Approximate values: calculated results with some random noise added.

Density functional theory with approximate r²SCAN puts the Arrhenius activation energy for diffusion for niobium-vacancy-assisted migration of niobium-site magnesium in Nb at 2.5 eV.
Turning to copper-vacancy-assisted migration of copper-site indium in Cu, the approximate r²SCAN energy of vacancy formation amounts to 1.37 eV.
With exchange and correlation described by approximate HSE, the metastable (2+/+) defect level below the bottom of the conduction band for a beryllium–carbon defect pair (Be_{Ga}–C_{O}) in β-Ga2O3 (C2/m, no. 12) is about 1.8 eV.
For a system consisting of a carbon–titanium defect pair (C_{N}–Ti_{Al}) in Al1 N1 (remark: C_N–Ti_Al(+4) may not be converged), the approximate HSE metastable (4+/3+) defect level below the bottom of the conduction band is about 5.75 eV.
Approximate r²SCAN predicts the strongest segregation energy for Sc in Ag at 550 K to be about -0.12 eV.
Entry for Ti_{i} diffusion in zircon-type HfSiO4 (q=+4) (remark: r2SCAN's barrier changed by +0.55 eV from the smaller supercell to the larger, so it may not be converged in the cell's size): approximate r²SCAN migration barrier E_m in the [0 0 1] direction = 1.1 eV.
Approximate PBE0 association energy for C_{O}⁰ + Mg_{Hf}²⁻ → (C_{O}-Mg_{Hf})²⁻ (positive if bound) for a carbon–magnesium defect pair (C_{O}–Mg_{Hf}) in monoclinic HfO2 (P2_1/c, no. 14): 0.16 eV.
Next is the InAs/GaSb(001) heterostructure with an interfacial Ga atom replaced by Si (1.33×10¹⁴ atoms/cm²), where approximate r²SCAN puts the segregation energy from bulk GaSb at -0.1 eV.
Turning to Ag in Ti at 750 K, the approximate r²SCAN strongest segregation energy amounts to about -0.28 eV.
The value we adopt for the approximate r2SCAN (VASP, relaxed) segregation energy ΔE_seg vs. bulk of Se_Si at the a-Ti0.50Si0.50/Si contact (sample 14, plane 2, site 2, neighbours: 2 Ti, 3 Si) is -1.6 eV.
